Estimated by a model fitted to DFT

Task: estimate the estimated HSE06 hybrid DFT result for H in an interstitial position adjacent to Ga-site Hf in alpha-gallium mononitride.
Answer: E<sub>b</sub> ((Hf<sub>Ga</sub>–H<sub>i</sub>)<sup>×</sup> formed from Hf<sub>Ga</sub><sup>•</sup> + H<sub>i</sub>′, isolated defects minus complex) 1.19 eV

Task: estimate the estimated HSE06 hybrid DFT result for Hf-site Ti adjacent to Hf-site Ta in ferroelectric orthorhombic hafnium(IV) oxide.
Answer: E<sub>b</sub> ((Ta<sub>Hf</sub>–Ti<sub>Hf</sub>)′′′′′′ formed from Ta<sub>Hf</sub>′′′′ + Ti<sub>Hf</sub>′′, isolated defects minus complex) -0.87 eV

Task: estimate the surrogate HSE06 hybrid DFT result for a vacancy of O next to interstitial Na in alpha-Al2O3 in R-3c.
Answer: E<sub>b</sub> ((V<sub>O</sub>–Na<sub>i</sub>)<sup>•</sup> formed from V<sub>O</sub><sup>×</sup> + Na<sub>i</sub><sup>•</sup>, isolated defects minus complex) 0.99 eV

Task: estimate the ML-predicted HSE06 hybrid DFT result for Ga-site Ge adjacent to As-site F in zinc-blende gallium monoarsenide in F-43m.
Answer: E<sub>b</sub> (Fermi energy at the valence band edge, isolated defects minus complex) -0.58 eV

Task: estimate the surrogate HSE06 hybrid DFT result for H in an interstitial position adjacent to Si-site Au in 4H-carborundum in P6<sub>3</sub>mc.
Answer: E<sub>b</sub> ((Au<sub>Si</sub>–H<sub>i</sub>)<sup>×</sup> formed from Au<sub>Si</sub>′ + H<sub>i</sub><sup>•</sup>, isolated defects minus complex) 1.78 eV